Within ML-PBEsol, La8IrPt2C (space group Pbam) is found to have a G of 17.5 GPa.
Within ML-LDA, TiNb4 (space group Fmmm) is found to have a G of 32.4 GPa.